{"compound": "Zr2ScNb2Al2Cl", "space_group": "Imma", "method": "ML-r2SCAN, quasi-harmonic to first order", "average linear CTE at room temperature (r2SCAN) [ppm/K]": 8.6}
{"compound": "LaPuMgInSi7", "space_group": "Pm", "method": "ML-r2SCAN+rVV10", "enthalpy of formation [eV per atom]": -0.32}
{"compound": "CsRaAs", "space_group": "F-43m", "method": "ML-HSE06", "estimated bandgap energy [eV]": 1.11}
{"compound": "Ca", "space_group": "Im-3m", "system": "dilute Ba solute", "method": "ML-r2SCAN", "heat of solution ΔH_sol from the pure element [eV]": 0.68}